Within ML-r²SCAN+rVV10, trigonal K₃Bi₂Cl₉ (space group P3̄m1) is found to have a predicted direct gap Eg^dir of 3.38 eV.

Within ML-r²SCAN+rVV10, rhombohedral GaGeSb (space group R3̄m) is found to have an imaginary dielectric function ε2 (interband only) at 0.75 eV of 2.12.

Within ML-r²SCAN shifted to the HSE06 gap, triclinic Ca₄HfZr₃O₁₂ (space group P1̄) is found to have a predicted onset–gap separation (E_onset − E_gap) of 0.183 eV.

monoclinic Sr₂YNbO₆ (space group C2/m) was studied in ML-r2SCAN, where its C11 equals 263 GPa.

orthorhombic SrSbGe (space group Imm2) was studied in ML-r2SCAN, where its reflectivity for light of wavelength 650 nm equals 43.3 %.

BaAu2InNi (space group I-4m2) was studied in ML-r2SCAN, where its N(EF) with SOC equals 0.557 per eV per atom.

orthorhombic HfPtFe₂ (space group Cmcm) was studied in ML-r2SCAN, where its unscreened Drude plasma energy equals 3.78 eV.

cubic CrIrNiSn (space group F4̄3m) was studied in ML-r2SCAN, where its cohesive energy (E_coh) equals 4.76 eV/atom.

Ba2EuUO6 (space group P21/c) was studied in ML-r2SCAN, where its E_form (SOC) equals -3.42 eV/atom.

trigonal Li₃CrMoO₂F₈ (space group P3̄m1) was studied in ML-r²SCAN+U shifted to the HSE06 gap, where its RI at 589 nm equals 1.67.

orthorhombic Na₄Hf₂MnBeCrTe₁₀ (space group Cmcm) was studied in ML-r2SCAN, where its C44 equals 10.9 GPa.

Within ML-r2SCAN, Hf4C2P (space group Cmcm) is found to have a V/N of 15.1 A^3/atom.